Source of all values: a machine-learned model estimating the named method's output, not calculations or measurements. Some random noise has been added.

Checked the ML-estimated HSE06 binding energy (positive if they attract) (between neutral defects) for interstitial Pt next to interstitial Zn in cubic BAs (F-43m) and got 1.35 eV.
Here the pairing energy (neutral defects, positive if bound) for Ag on Hf's site next to F on O's site in HfSiO4 (I41/amd) is given by ML-estimated HSE06 as 6.2 eV.
Entry for a complex of a Ni interstitial defect and In-site La in CuAu-I ordered In0.5Ga0.5As (an ordered alloy): ML-estimated HSE06 binding energy (positive if they attract) (between neutral defects) = 0.9 eV.
With exchange and correlation described by ML-estimated HSE06, the binding energy for neutral pair from neutral constituents (positive if bound) for the S$_\text{O}$–Al$_\text{Sn}$ complex in rutile O$_2$Sn (P4$_2$/mnm, no. 136) is 1.0 eV.
Modelling a vacancy on the lanthanum sublattice adjacent to vanadium at the lanthanum position in hexagonal La<sub>2</sub>O<sub>3</sub> (P-3m1) with ML-estimated HSE06, one finds that the pair binding energy for neutral pair from neutral constituents (isolated defects minus complex) is about 4.3 eV.
The entry for Pt replacing Ce paired with Ta in an interstitial position (Pt_Ce–Ta_i) in fluorite ceria records the ML-estimated HSE06 pairing energy for neutral pair from neutral constituents (positive means attraction) as about 4.44 eV.
In ML-estimated HSE06, the binding energy (positive if they attract) (between neutral defects) associated with H on O's site next to In on Ti's site in tetragonal SrTiO3 (I4/mcm) is 1.23 eV.
ML-estimated HSE06 predicts the pairing energy for neutral defects (positive if bound) for a Bi–vacancy defect pair (Bi_Ca–V_F) in fluorite calcium difluoride to be -0.1 eV.
For the pair binding energy for neutral pair from neutral constituents (energy cost of separating the pair) for Cl on O's site next to N on O's site in rutile TiO2 (P42/mnm), the ML-estimated HSE06 value is 2.7 eV.
In the case of the Sn–N complex (Sn_Zr–N_i) in baddeleyite (O2Zr), the binding energy (neutral defects, > 0 is attractive) from ML-estimated HSE06 is about 0.32 eV.
